Surrogate-model predictions

{"formula": "InGaAs₂(100) [zincblende (110)]/NiFe₂O₄(100) [spinel (110)]", "xc": "surrogate r2SCAN+rVV10", "work of separation [J/m²]": 1.48}
{"formula": "BaHBr(001)/ZnSe₂(100)", "xc": "surrogate r2SCAN+rVV10", "work of separation [J/m²]": 0.47}
{"formula": "ZrN(100)/bcc W(111)", "xc": "surrogate r2SCAN+rVV10", "work of separation [J/m²]": 3.07}
{"formula": "LaMg(111)/PrB₆(111)", "xc": "surrogate r2SCAN+rVV10", "work of separation [J/m²]": 2.3}
{"formula": "monoclinic MoO₂(100)/WN(0001)", "xc": "surrogate r2SCAN+rVV10", "work of separation [J/m²]": 3.35}
{"formula": "δ-NbN(100)/AlO₂H(100)", "xc": "surrogate r2SCAN+rVV10", "remark": "this method failed a lab check: work of separation", "work of separation [J/m²]": 0.57}
{"formula": "P4/nmm HfSiS(001) on I4/mcm Hf2Si(101)", "xc": "surrogate r2SCAN+rVV10", "work of separation [J/m²]": 1.34}
{"formula": "TiAl(101)/PdCoO₂(01-15)", "xc": "surrogate r2SCAN+rVV10", "work of separation [J/m²]": 4.14}
{"formula": "TaO₂(100)/V₆C₅(0001)", "xc": "surrogate r2SCAN+rVV10", "work of separation [J/m²]": 3.82}
{"formula": "fcc Co(100)/VH₂(111)", "xc": "surrogate r2SCAN+rVV10", "work of separation [J/m²]": 3.94}
{"formula": "Im-3m Na(100) on Fd-3m YNi2(110)", "xc": "surrogate r2SCAN+rVV10", "work of separation [J/m²]": 1.22}
{"formula": "MgAu(110)/YGe(001)", "xc": "surrogate r2SCAN+rVV10", "work of separation [J/m²]": 1.62}
{"formula": "PtCoO₂(0001)/Ti₃Ge(101)", "xc": "surrogate r2SCAN+rVV10", "work of separation [J/m²]": 6.62}
{"formula": "BaAg₅(0001)/BaNbO₃(110)", "xc": "surrogate r2SCAN+rVV10", "work of separation [J/m²]": 1.13}
{"formula": "Ni₃C(11-23)/Co₂Si(100)", "xc": "surrogate r2SCAN+rVV10", "work of separation [J/m²]": 4.28}
{"formula": "ScSb(100)/ZrS(001)", "xc": "surrogate r2SCAN+rVV10", "work of separation [J/m²]": 0.45}
{"formula": "Mo₅Si₃(100)/K₂PtCl₄(001)", "xc": "surrogate r2SCAN+rVV10", "remark": "this method failed a lab check: work of separation", "work of separation [J/m²]": 1.62}
{"formula": "Ca(111) on RuB2(110) (ruthenium diboride structure)", "xc": "surrogate r2SCAN+rVV10", "remark": "this method has passed no lab check, and failed one on pairs that react", "work of separation [J/m²]": 2.62}
{"formula": "I41/amd YSi2(101) on P4/mmm FePt(001)", "xc": "surrogate r2SCAN+rVV10", "work of separation [J/m²]": 4.79}
{"formula": "LaH₂(110)/SrSn(010)", "xc": "surrogate r2SCAN+rVV10", "work of separation [J/m²]": 0.7}
{"formula": "Pr(0001)/Ru₅Si₃(010)", "xc": "surrogate r2SCAN+rVV10", "work of separation [J/m²]": 3.73}
{"formula": "LiH(100)/TlCl(110)", "xc": "surrogate r2SCAN+rVV10", "work of separation [J/m²]": 0.34}
{"formula": "FePt(001)/NiSi₂(110)", "xc": "surrogate r2SCAN+rVV10", "work of separation [J/m²]": 4.02}
{"formula": "P6/mmm HfB2(10-11) on Im-3m W(100)", "xc": "surrogate r2SCAN+rVV10", "work of separation [J/m²]": 4.9}
{"formula": "TiSi₂(001) (Cmcm)/BaI₂(001)", "xc": "surrogate r2SCAN+rVV10", "remark": "this method failed a lab check: work of separation", "work of separation [J/m²]": 0.39}
{"formula": "Fe(110) on NaTaO3(001) (orthorhombic perovskite structure)", "xc": "surrogate r2SCAN+rVV10", "remark": "this method failed a lab check: a work of adhesion's change between two substrates", "work of separation [J/m²]": 1.45}
{"formula": "Pm-3m Sc3InN(110) on Cmcm Hf3AlN(010)", "xc": "surrogate r2SCAN+rVV10", "work of separation [J/m²]": 2.59}
{"formula": "HfB₂(0001)/Nb₄O₅(100)", "xc": "surrogate r2SCAN+rVV10", "work of separation [J/m²]": 3.99}
{"formula": "Ru(10-10)/CoPt(001)", "xc": "surrogate r2SCAN+rVV10", "work of separation [J/m²]": 5.16}
{"formula": "Zn(0001)/N-terminated Ta₂N(−12−11)", "xc": "surrogate r2SCAN+rVV10", "remark": "this method has passed no lab check, and failed one on pairs that react", "work of separation [J/m²]": 2.08}
{"formula": "Na(111)/WSe₂(0001)", "xc": "surrogate r2SCAN+rVV10", "remark": "this method failed a lab check: work of separation", "work of separation [J/m²]": 0.57}
{"formula": "AgLaOS(001)/ZnSe₂(100)", "xc": "surrogate r2SCAN+rVV10", "work of separation [J/m²]": 0.85}